Approximate values from a learned model for real and hypothetical materials.

crystal, space group, theory, result
Ba2LaVO6, Cmc21, ML-r²SCAN, largest longitudinal g 22 mV m/N
Sr2YMg2In2, "R-3m, no. 166", ML-r²SCAN, net moment 0.043 μB per atom